Learned estimates of DFT results (not calculations).

When the InxAl1−xAs (x = 0.125)/Si1−xGex (x = 0.21875) heterojunction, (001) orientation, at the in-plane lattice constant of In0.3125Ga0.6875Sb is calculated with ML-HSE06 with spin–orbit coupling (remark: this method failed a lab check), the conduction band step from the first layer to the second layer is -0.80 eV. We ran ML-r2SCAN on KAl2 (P6_3/mmc) and found that its formation energy is 0.05 eV atom⁻¹.